Surrogate-model predictions

formula, method, remark, work of separation [J/m²]
Fm-3m MgS (100) covered by Fd-3m Si (100), ML-r²SCAN+rVV10, -, 0.43
I-42d CuGaTe2 (110) covered by Fm-3m LaMg3 (110), ML-r²SCAN+rVV10, this method failed a lab check: work of separation, 1.39
I4/mmm In (101) covered by Pnma ZrPtGe (001), ML-r²SCAN+rVV10, -, 2.27
Fm-3m LiF (100) covered by Fm-3m Li3Sb (100), ML-r²SCAN+rVV10, -, 0.53
P4/mbm Mo3B2 (110) covered by P63/mmc La (0001), ML-r²SCAN+rVV10, -, 3.39
P4/nmm Ta2Se(001) on Fm-3m ScSb(100), ML-r²SCAN+rVV10, -, 0.41
Cmcm InI (010) covered by P-3m1 ZrTe2 (0001), ML-r²SCAN+rVV10, this method failed a lab check: work of separation, 0.33
C2/m Pt3Si (110) covered by Fm-3m HoS (100), ML-r²SCAN+rVV10, -, 2.41
I4/mcm Co2B (101) covered by Pm-3m HfIr3 (110), ML-r²SCAN+rVV10, -, 5.26
P42/nmc HfO2 (001) covered by I4/mmm Y2BiO2 (001), ML-r²SCAN+rVV10, this method failed a lab check: work of separation, 1.79
I4/mcm RbN3(001) on F-43m YPtSb(100), ML-r²SCAN+rVV10, -, 0.83
P-421m AgYTe2 (001) covered by Im-3m Ta (100), ML-r²SCAN+rVV10, this method failed a lab check: work of separation, 1.85
Pmc21 ScAlN2 (010) [wurtzite (10-10)] covered by Pm-3m TmAu (111), ML-r²SCAN+rVV10, this method failed a lab check: work of separation, 2.2
Cmc21 Sr2Nb2O7 (010) covered by F-43m AlAs (100), ML-r²SCAN+rVV10, -, 1.07
Cmc21 Sr2Nb2O7 (010) covered by P42/mnm Bi2MgO6 (110), ML-r²SCAN+rVV10, -, 0.77
F-43m ZnS (110) covered by P63/mmc NiSb (10-10), ML-r²SCAN+rVV10, this method failed a lab check: work of separation, 0.37
Pnma ZrGe(001) on Fm-3m Rh(111), ML-r²SCAN+rVV10, -, 3.86
Pm-3m MgAu(100) on Pnma IrSi(101), ML-r²SCAN+rVV10, -, 2.74
Au(001) on RuB2(110) (ruthenium diboride structure), ML-r²SCAN+rVV10, "this method has passed no lab check, and failed one on pairs that react", 2.95
R-3m MoB2(10-14) on I4/mmm In(110), ML-r²SCAN+rVV10, -, 1.88
Pm-3m Sr3BiN (110) covered by P63/mmc Ta2GaC (0001), ML-r²SCAN+rVV10, this method failed a lab check: work of separation, 1.32
R-3m LiRhO2 (10-14) covered by I4/mmm MoSi2 (101), ML-r²SCAN+rVV10, this method failed a lab check: work of separation, 2.64
Pbam Ti9Se2 (010) covered by Fm-3m Th (100), ML-r²SCAN+rVV10, -, 2.54
Cmcm YGe3 (010) covered by Fm-3m Ir2P (100), ML-r²SCAN+rVV10, -, 5.14